MnLuF₆ in P1̄, No. 2 | ML-r2SCAN+U | electron DOS mass mde 6.5 m_0
Rb₂PtSe₂ in Immm, No. 71 | ML-r2SCAN+rVV10 | elastic constant C13 16 GPa